Estimates for ideal, clean interfaces

formula	functional	interfacial work of separation [J/m^2]
Cmcm CaAg(001) on I4/mmm Pt2Si(101)	ML-estimated r²SCAN+rVV10	2.36
Pm-3m TaIr3(111) on Pnma Pd3B(010)	ML-estimated r²SCAN+rVV10	3.97